A fitted model's guesses for materials that may not exist

Calculations on B2HfNTa [No. 47] with ML-r2SCAN meta-GGA yield an E_form of -1.18 eV/atom. Calculations on the LaxY1−xScO3 (x = 0.5)/KxAg1−xTaO3 (x = 0.5) heterojunction, coherently strained to (001)-oriented Ba0.5Ca0.5Hf0.5Ti0.5O3 with an ML model of a dielectric-dependent hybrid with spin–orbit coupling (remark: this method failed a lab check) yield a VBO (La0.5Y0.5ScO3 relative to K0.5Ag0.5TaO3) of -0.25 eV. Calculations on GaIn4Sb5 [P31m] with ML-r2SCAN+rVV10 yield a B_0 of 46.9 GPa. Calculations on TbTh31 [No. 221] with ML-r2SCAN meta-GGA yield a plasma energy ħω_p of 4.47 eV.